# Properties predicted by machine learning for possibly hypothetical materials (not first-principles results)

Calculations on Ag2Zn2SiS5 (Pc) with ML-r²SCAN yield a predicted band gap of 2.23 eV.